# Machine-learning estimates for possibly hypothetical materials

We ran ML-r2SCAN+rVV10 on FrRb<sub>4</sub>KSb<sub>2</sub> (space group No. 187) and found that its formation energy with SOC is -0.5 eV/atom.